* GaAs/In0.3125Ga0.6875As on InP(001): ML-HSE06+SOC (remark: this method failed a lab check) valence band offset of GaAs with respect to In0.3125Ga0.6875As 0.1 eV
* interface of InAs1−xSbx (x = 0.125) with AlxGa1−xSb (x = 0.3125), strained to InAs (110): ML-HSE06+SOC (remark: this method failed a lab check) valence band offset of InAs0.875Sb0.125 with respect to Al0.3125Ga0.6875Sb -0.3 eV
* interface of In0.3125Al0.3125Ga0.375As with Al0.6875Ga0.3125As0.1875Sb0.8125, strained to In0.375Ga0.625As (001): ML-HSE06+SOC (remark: this method failed a lab check) valence band offset of In0.3125Al0.3125Ga0.375As with respect to Al0.6875Ga0.3125As0.1875Sb0.8125 -0.7 eV
* interface of Hg0.375Cd0.625Se0.75Te0.25 with CdSe1−xTex (x = 0.1875), strained to GaSb (110): ML-HSE06+SOC (remark: this method failed a lab check) valence band offset of Hg0.375Cd0.625Se0.75Te0.25 with respect to CdSe0.8125Te0.1875 0.3 eV
* interface of In0.5625Al0.0625Ga0.375As with In0.3125Al0.1875Ga0.5As, strained to InAs (110): ML-HSE06+SOC (remark: this method failed a lab check) valence band offset of In0.5625Al0.0625Ga0.375As with respect to In0.3125Al0.1875Ga0.5As 0.0 eV
* In0.4375Ga0.5625P/Hg0.6875Zn0.3125S on Si0.03Ge0.97(001): ML-HSE06+SOC (remark: this method failed a lab check) valence band offset of In0.4375Ga0.5625P with respect to Hg0.6875Zn0.3125S 0.3 eV
* interface of Hg0.4375Zn0.0625Cd0.5Te with AlSb, strained to In0.125Al0.875Sb (001): ML-HSE06+SOC (remark: this method failed a lab check) valence band offset of Hg0.4375Zn0.0625Cd0.5Te with respect to AlSb 0.1 eV
* interface of In0.4375Al0.4375Ga0.125P with AlAs, strained to GaAs (001): ML-HSE06+SOC (remark: this method failed a lab check) valence band offset of In0.4375Al0.4375Ga0.125P with respect to AlAs -0.2 eV
* In0.8125Ga0.1875As/Al0.9375Ga0.0625Sb on AlSb(001): ML-HSE06+SOC (remark: this method failed a lab check) valence band offset of In0.8125Ga0.1875As with respect to Al0.9375Ga0.0625Sb -0.1 eV
* interface of AlAs with AlAs1−xSbx (x = 0.1875), strained to Hg0.1875Zn0.8125S (110): ML-HSE06+SOC (remark: this method failed a lab check) valence band offset of AlAs with respect to AlAs0.8125Sb0.1875 -0.4 eV
* interface of In0.125Al0.5Ga0.375P with InxGa1−xSb (x = 0.0625), strained to AlAs0.25Sb0.75 (001): ML-HSE06+SOC (remark: this method failed a lab check) valence band offset of In0.125Al0.5Ga0.375P with respect to In0.0625Ga0.9375Sb -0.9 eV
* interface of AlxGa1−xAs (x = 0.9375) with AlxGa1−xAs (x = 0.25), strained to In0.25Al0.75As (001): ML-HSE06+SOC (remark: this method failed a lab check) valence band offset of Al0.9375Ga0.0625As with respect to Al0.25Ga0.75As -0.4 eV